AgCu₂TlSc₄S₈ (P4mm) by ML-DFT (r2SCAN) → vibrational free energy at 50 K 33.9 meV atom⁻¹